# Approximate values from a learned model for real and hypothetical materials (not calculations)

- Ta10Mn2AlGe3 [#8]: ML-r2SCAN meta-GGA imaginary part of the dielectric function at 633 nm 25
- CrTiSbO6 [#14]: ML-r2SCAN+U net magnetization 0.00 μB/atom
- Na2O (111) (Fm-3m) on a LaAlO3 (01-12) (R-3c) substrate: ML-r2SCAN+rVV10 with HSE06 band edges conduction band lineup (Na2O measured from LaAlO3) -1.3 eV
- In0.5625Al0.25Ga0.1875As/In0.875Al0.125As0.25P0.75 heterojunction, (001) orientation, at the in-plane lattice constant of InAs: ML-HSE06 with spin–orbit coupling predicted energy gap of In0.5625Al0.25Ga0.1875As 0.6 eV